Sr20Ca15Ag3Au2 in P4/mmm / ML-r²SCAN / Drude plasma energy ħΩ_p: 2.20 eV
amorphous Ca0.56Al0.44O1.22 / ML-r2SCAN+rVV10 (remark: a learned potential made the glass) / dens.: 2.95 g cm⁻³
CeRe4Al2 in Cmmm, neutral vacant cerium site (VCe), Ce-rich conditions / ML-r²SCAN / E_form: 4.62 eV
La3IrO6 in R-3, nitrogen-on-oxygen substitution (NO) / ML-r2SCAN with HSE06 band edges (remark: further charges may be stable) / (+/0) defect level above the top of the valence band: 0.57 eV
K2Ba4Si4O12Te in I-42m, (101) surface / ML-r²SCAN / ionization potential (IP): 3.71 eV
ReTcB4 in Pmma / ML-r2SCAN, quasi-harmonic to first order / direction-averaged linear expansion coefficient αL(300 K) computed with the r2SCAN functional: 4.4 ×10⁻⁶ K⁻¹
CaTaNF4 in C2/c / ML-DD-r2SCANH with spin-orbit coupling / predicted electronic band gap: 6.49 eV
Nd2Be2O5 in C2/c / ML-r²SCAN (remark: 4f levels left out) / predicted electronic band gap: 4.73 eV
MgZn2O3 in P21/c / ML-r²SCAN (remark: without LO-TO splitting) / ω_max(Γ): 601 cm^-1
BiScSe3 in Pnma / ML-r2SCAN+rVV10 / effective mass of electrons: 0.65 m0
CMnVO4 in Cmcm / ML-r2SCAN+U / predicted electronic band gap: 1.99 eV
NaIn4GaSb4P4 in I-42m, (102) surface / ML-r2SCAN+rVV10 / ionization potential (IP): 4.69 eV
KPtPaS3 in Cmcm / ML-r2SCAN+rVV10 / E_f: -1.51 eV/atom
interface of In0.5625Al0.25Ga0.1875As with In0.375Ga0.625As0.9375P0.0625 on a (001) In0.6875Ga0.3125P substrate / ML-HSE06 with spin–orbit coupling (remark: this method failed a lab check) / conduction band discontinuity ΔEc (positive if higher in In0.375Ga0.625As0.9375P0.0625): -0.14 eV
TaPt5Cu2(001) slab in I4/mmm / ML-r²SCAN / electron work function: 4.76 eV
RbErO2 in R-3m / ML-r2SCAN+U (remark: 4f levels left out) / predicted electronic band gap: 4.15 eV